Machine-learning estimates, not calculations

VRh₃(110) [Pm3̄m]/thorium dioxide (110) [Fm3̄m] junction by ML-predicted r2SCAN+rVV10 (remark: this method failed a lab check: work of separation) => interface separation energy 2.42 J/m²
niobium digermanide (0001) [P6₂22]/silica(101) [P4₁2₁2] junction by ML-predicted r2SCAN+rVV10 (remark: this method failed a lab check: work of separation) => interface separation energy 2.39 J/m²
magnesium(0001) [P6₃/mmc]/ZrNi₃(101̄0) [P6₃/mmc] junction by ML-predicted r2SCAN+rVV10 => interface separation energy 2.98 J/m²
CoAl(110) on Zr-ended Zr2SnC(0001) (211 MAX structure) by ML-predicted r2SCAN+rVV10 (remark: this method has passed no lab check, and failed one on pairs that react) => work of interfacial separation per unit area 4.22 J/m²
praseodymium dihydride (110) [Fm3̄m]/trivanadium silicide (110) [Pm3̄n] junction by ML-predicted r2SCAN+rVV10 => interface separation energy 2.68 J/m²
chromium tetraboride (100) [Pnnm]/tungsten diselenide (0001) [P6₃/mmc] junction by ML-predicted r2SCAN+rVV10 (remark: this method failed a lab check: work of separation) => interface separation energy 1.5 J/m²
P63/mcm Zr5Al3C(10-10) on Cmc21 Bi2GeO5(100) by ML-predicted r2SCAN+rVV10 (remark: this method failed a lab check: work of separation) => interface separation energy 3.54 J/m²
rhenium(0001) deposited on nickel monosilicide (011) by ML-predicted r2SCAN+rVV10 (remark: this method has passed no lab check, and failed one on pairs that react) => work of interfacial separation per unit area 4.07 J/m²
Y₃Ge₅(010) [Fdd2]/HZO(001) [P1̄] [baddeleyite (001)] junction by ML-predicted r2SCAN+rVV10 (remark: this method failed a lab check: work of separation) => interface separation energy 1.32 J/m²
K(110) on Hf-ended SrHfO3(101) (orthorhombic perovskite structure) by ML-predicted r2SCAN+rVV10 (remark: this method failed a lab check: a work of adhesion's change between two substrates) => work of interfacial separation per unit area 0.69 J/m²
PrHg(110) [Pm3̄m]/B₁₃C₂(011̄5) [R3̄m] junction by ML-predicted r2SCAN+rVV10 => interface separation energy 2.82 J/m²
AuZn(110) [Pm3̄m]/Pd₃Te₂(010) [Cmcm] junction by ML-predicted r2SCAN+rVV10 => interface separation energy 1.91 J/m²
dirhodium phosphide (111) [Fm3̄m]/tungsten carbide (101̄0) [P6̄m2] junction by ML-predicted r2SCAN+rVV10 => interface separation energy 3.66 J/m²
cadmium selenide (111)A [F4̄3m]/boron nitride (0001) [P6₃/mmc] junction by ML-predicted r2SCAN+rVV10 => interface separation energy 0.24 J/m²
chromium(110) deposited on cobalt monosilicide (001) by ML-predicted r2SCAN+rVV10 (remark: this method has passed no lab check, and failed one on pairs that react) => work of interfacial separation per unit area 4.09 J/m²
ZrRu(111) [Pm3̄m]/AlGaAs₂(100) [P4̄m2] [zincblende (110)] junction by ML-predicted r2SCAN+rVV10 (remark: this method failed a lab check: work of separation) => interface separation energy 3.12 J/m²
nickel(001) deposited on potassium chloride (001) by ML-predicted r2SCAN+rVV10 (remark: this method failed a lab check: a work of adhesion's change between two substrates) => work of interfacial separation per unit area 0.49 J/m²
scandium digermanide (010) [Cmcm]/gallium nitride (112̄0) [P6₃mc] junction by ML-predicted r2SCAN+rVV10 (remark: this method failed a lab check: work of separation) => interface separation energy 3.08 J/m²
molybdenum(110) deposited on Ti-terminated calcium titanate (010) by ML-predicted r2SCAN+rVV10 (remark: this method failed a lab check: a work of adhesion's change between two substrates) => work of interfacial separation per unit area 2.04 J/m²
cobalt(0001) deposited on Si-terminated pentamolybdenum trisilicide (110) by ML-predicted r2SCAN+rVV10 (remark: this method has passed no lab check, and failed one on pairs that react) => work of interfacial separation per unit area 4.25 J/m²
ZrRh₃(110) [Pm3̄m]/molybdenum mononitride (101̄0) [P6₃mc] junction by ML-predicted r2SCAN+rVV10 => interface separation energy 3.85 J/m²
platinum manganese (001) [P4/mmm]/Sr₃P₄(110) [Fdd2] junction by ML-predicted r2SCAN+rVV10 (remark: this method failed a lab check: work of separation) => interface separation energy 2.17 J/m²
Pm-3m FeRh(100) on P4/mmm MnPd(110) by ML-predicted r2SCAN+rVV10 => interface separation energy 3.43 J/m²
P63/m Nb3S4(10-10) on Fm-3m Rb2PtCl6(110) by ML-predicted r2SCAN+rVV10 (remark: this method failed a lab check: work of separation) => interface separation energy 1.23 J/m²
antimony(0001) [R3̄m]/bismuth(0001) [R3̄m] junction by ML-predicted r2SCAN+rVV10 => interface separation energy 0.54 J/m²
cobalt(100) [Fm3̄m]/zinc telluride (100) [F4̄3m] junction by ML-predicted r2SCAN+rVV10 (remark: this method failed a lab check: work of separation) => interface separation energy 1.56 J/m²
hafnium(101̄0) [P6₃/mmc]/praseodymium nitride (100) [Fm3̄m] junction by ML-predicted r2SCAN+rVV10 (remark: this method failed a lab check: work of separation) => interface separation energy 2.43 J/m²
potassium(111) [Im3̄m]/dysprosium(0001) [P6₃/mmc] junction by ML-predicted r2SCAN+rVV10 => interface separation energy 0.64 J/m²
strontium orthotitanate (110) [I4/mmm]/ScAlN₂(110) [Pmc2₁] [wurtzite (10-10)] junction by ML-predicted r2SCAN+rVV10 => interface separation energy 1.7 J/m²
nickel(001) deposited on zirconium carbide (110) by ML-predicted r2SCAN+rVV10 (remark: this method has passed no lab check, and failed one on pairs that react) => work of interfacial separation per unit area 4.62 J/m²
I4/mmm VNi3(112) on Pnma BaCu2Se2(101) by ML-predicted r2SCAN+rVV10 (remark: this method failed a lab check: work of separation) => interface separation energy 2.24 J/m²
Fm-3m Pt(100) on Immm K2PtS2(001) by ML-predicted r2SCAN+rVV10 (remark: this method failed a lab check: work of separation) => interface separation energy 0.72 J/m²